Crystal; Space group; Functional; Result
rhombohedral KNiP3O9; R3, No. 146; ML-r2SCAN + SOC; Eg (r2SCAN+SOC) 4.19 eV
tetragonal BaAu2F8; I-4, No. 82; ML-r2SCAN; effective mass of electrons along the crystallographic c axis 13.7 m₀
orthorhombic Ca2ZrSe4; Pbam, No. 55; ML-r2SCAN+rVV10 shifted to the HSE06 gap; direct-transition absorption onset at α = 10 × 10⁴ cm⁻¹ 2.60 eV
tetragonal Sr2ZnAsN; P4/mmm, No. 123; ML-r2SCAN; 633 nm reflectance 29.1 %